Calculated results with some random noise added

The N_Se defect in 2H-WSe2 was studied in approximate HSE06 hybrid DFT (remark: at or just beyond a band edge in HSE06), where its transition level ε(0/+) measured from the VBM equals 0.23 eV.

Within approximate HSE06 hybrid DFT, the (H_i + Nb_Hf) complex in monoclinic HfO2 (space group P2_1/c) is found to have a transition level ε(2−/−) measured from the VBM of 4.77 eV.

Within approximate HSE06 hybrid DFT, the (Vac_As + Ga_As) complex in zincblende GaAs (space group F-43m) (remark: Ga_As–v_As(-3) can rearrange into a lower defect; Ga_As–v_As can rearrange into a lower defect) is found to have a transition level ε(3−/−) measured from the VBM of 0.98 eV.

The (Li_Al + Ge_Al) complex in w-AlN was studied in approximate HSE06 hybrid DFT, where its transition level ε(0/+) measured from the VBM equals 0.88 eV.

The (N_O + Ca_La) complex in rhombohedral perovskite LaAlO3 was studied in approximate HSE06 hybrid DFT, where its transition level ε(2+/3+) measured from the VBM equals 1.18 eV.

The (H_i + Au_Si) complex in c-Si was studied in approximate HSE06 hybrid DFT, where its transition level ε(−/0) measured from the VBM equals 0.64 eV.

Within approximate HSE06 hybrid DFT, the (Vac_C + B_Si) complex in 4H-SiC is found to have a transition level ε(0/+) measured from the VBM of 2.14 eV.

The (H_i + C_O) complex in HfZrO4 (space group Pc) (ordered alloy structure) was studied in approximate HSE06 hybrid DFT, where its transition level ε(+/3+) measured from the VBM equals 2.81 eV.

The (Vac_Mg + Ti_Mg) complex in periclase (MgO) was studied in approximate HSE06 hybrid DFT, where its transition level ε(−/0) measured from the VBM equals 4.24 eV.

The (Re_W + C_S) complex in 2H-WS2 (space group P6_3/mmc) was studied in approximate HSE06 hybrid DFT, where its transition level ε(−/0) measured from the VBM equals 0.83 eV.

The (Vac_N + C_N) complex in sinoite (Si2N2O) was studied in approximate HSE06 hybrid DFT (remark: C_N–v_N(+1) can rearrange into a lower defect; C_N–v_N(0) can rearrange into a lower defect; C_N–v_N can rearrange into a lower defect), where its transition level ε(0/+) measured from the VBM equals 1.35 eV.

Within approximate HSE06 hybrid DFT, the (O_i + Ti_Zr) complex in monoclinic ZrO2 (space group P2_1/c) is found to have a transition level ε(+/2+) measured from the VBM of 0.66 eV.